a (11-20)-oriented Mn<sub>6</sub>GeO<sub>8</sub> surface (space group P6<sub>3</sub>mc) was studied in ML-r²SCAN, where its r2SCAN-calculated oxygen adsorption energy ΔE_O equals 0.52 eV.
a (110)-oriented AgBSe<sub>2</sub> surface (space group I-42d) was studied in an ML model of the study of adsorption in HSE06 (starting from r2SCAN+rVV10's structures), where its DFT-HSE06 adsorption energy of atomic carbon equals 4.42 eV.
Within ML-RPBE, a (011)-oriented OLiRh<sub>5</sub>CuAu<sub>4</sub>In<sub>20</sub> surface (space group Cm) is found to have an energy of hydrogen adsorption with the revised Perdew–Burke–Ernzerhof (RPBE) functional of -0.16 eV.
Within ML-r²SCAN, a (102)-oriented Sc<sub>5</sub>Pd<sub>4</sub>Ga surface (space group P4/mmm) is found to have a r2SCAN-calculated hydrogen adsorption energy ΔE_H of -0.85 eV.
Within ML-BEEF-vdW, on RPBE's structures, a (101)-oriented BaH surface (space group P4<sub>2</sub>/mmc) is found to have an adsorption energy ΔE_O calculated with the BEEF-vdW functional of -2.08 eV.
The (10-1) surface of triclinic ordered Cs0.75Rb0.25Mo1.5W0.5O6 (space group P1, no. 1) was studied in an ML model of the study of adsorption in HSE06+D4 (starting from r2SCAN+rVV10's structures), where its energy of adsorption of sulfur from D4-corrected HSE06 equals -0.45 eV.
a (122)-oriented MnTcCo<sub>6</sub> surface (space group Amm2) was studied in ML-r²SCAN, where its COOH adsorption energy using the regularized-restored SCAN (r²SCAN) functional equals -1.65 eV.
Within ML-RPBE, a (100)-oriented ZrTiC surface (space group C2/m) is found to have an energy of nitrogen adsorption with the revised Perdew–Burke–Ernzerhof (RPBE) functional of -2.45 eV.
a (001)-oriented HfIrZn surface (space group Cmcm) was studied in an ML model of the study of adsorption in HSE06+D4 (starting from r2SCAN's structures), where its energy of adsorption of oxygen from D4-corrected HSE06 equals -1.70 eV.
a (10-13)-oriented CaGa<sub>2</sub>Ir<sub>3</sub> surface (space group P6/mmm) was studied in ML-RPBE, where its energy of hydrogen adsorption with the revised Perdew–Burke–Ernzerhof (RPBE) functional equals -0.67 eV.
a (10-11)-oriented Sc<sub>3</sub>Pt<sub>2</sub>AuIn<sub>3</sub> surface (space group P-62m) was studied in an ML model of the study of adsorption in HSE06+D4 (starting from r2SCAN's structures), where its NH<sub>3</sub> adsorption energy (HSE06+D4) equals -1.23 eV.
The (11-26) surface of AgZn2Al (space group R3m) was studied in ML-RPBE, where its energy of oxygen adsorption with the revised Perdew–Burke–Ernzerhof (RPBE) functional equals -0.73 eV.
Within ML-RPBE, the (001) surface of Nb2V9Se16 (space group P-1) is found to have an energy of hydrogen adsorption with the revised Perdew–Burke–Ernzerhof (RPBE) functional of 0.11 eV.
a (121)-oriented Fe<sub>4</sub>C surface (space group I4/m) was studied in an ML model of the study of adsorption in HSE06 (starting from r2SCAN's structures), where its DFT-HSE06 adsorption energy of atomic nitrogen equals -0.89 eV.
The (110) surface of Hf3In2Ga (space group P4/nmm) was studied in ML-r²SCAN, where its r2SCAN-calculated chlorine adsorption energy ΔE_Cl equals -2.33 eV.
a (10-14)-oriented Ba<sub>2</sub>Pd<sub>3</sub>Sn surface (space group R-3m) was studied in ML-RPBE, where its energy of oxygen adsorption with the revised Perdew–Burke–Ernzerhof (RPBE) functional equals -0.42 eV.